# Learned estimates of DFT results for materials that may not exist (not calculations)

AlBeO<sub>4</sub>Sc [#62]; ML-r2SCAN meta-GGA (remark: without LO-TO splitting); highest zone-center phonon frequency 915 cm-1
AlCaN<sub>2</sub>Na [#14]; ML-r2SCAN meta-GGA (remark: without LO-TO splitting); highest zone-center phonon frequency 693 cm-1
yttrium orthosilicate [#15]; ML-r2SCAN meta-GGA (remark: without LO-TO splitting); highest zone-center phonon frequency 989 cm-1
CaMgSn [Pnma]; ML-r2SCAN meta-GGA (remark: without LO-TO splitting); highest zone-center phonon frequency 256 cm-1
AlCa<sub>6</sub>Ga<sub>3</sub>O<sub>12</sub> [#5]; ML-HSE06 hybrid DFT (remark: without LO-TO splitting); highest zone-center phonon frequency 768 cm-1
MoO<sub>8</sub>V<sub>2</sub> [#12]; ML-r²SCAN+rVV10 (remark: without LO-TO splitting); highest zone-center phonon frequency 1069 cm-1
Cr<sub>7</sub>Mo [#187]; ML-r2SCAN meta-GGA (remark: without LO-TO splitting); highest zone-center phonon frequency 311 cm-1
C<sub>2</sub>LiO<sub>6</sub>Rh [#2]; ML-r2SCAN meta-GGA (remark: without LO-TO splitting); highest zone-center phonon frequency 1539 cm-1
P<sub>3</sub>RhSi<sub>3</sub> [#4]; ML-r²SCAN+rVV10 (remark: without LO-TO splitting); highest zone-center phonon frequency 527 cm-1
BBaCu<sub>2</sub>F<sub>2</sub>Se<sub>2</sub> [#99]; ML-r2SCAN meta-GGA (remark: without LO-TO splitting); highest zone-center phonon frequency 829 cm-1
ZrF4 [C2/c]; ML-r2SCAN meta-GGA (remark: without LO-TO splitting); highest zone-center phonon frequency 644 cm-1
Ru2Te2SeS [Cc]; ML-r2SCAN meta-GGA (remark: without LO-TO splitting); highest zone-center phonon frequency 349 cm-1
Li<sub>8</sub>Se<sub>6</sub>U [#148]; ML-r²SCANh (remark: without LO-TO splitting); highest zone-center phonon frequency 396 cm-1
Tl2MnS2 [Ibam]; ML-r²SCAN+rVV10 (remark: without LO-TO splitting); highest zone-center phonon frequency 308 cm-1
RbMgNiMo3F23 [R3m]; ML-r²SCAN+U (remark: without LO-TO splitting); highest zone-center phonon frequency 782 cm-1
Ba<sub>4</sub>O<sub>17</sub>P<sub>4</sub>Tm<sub>2</sub> [#2]; ML-r2SCAN meta-GGA (remark: without LO-TO splitting); highest zone-center phonon frequency 1110 cm-1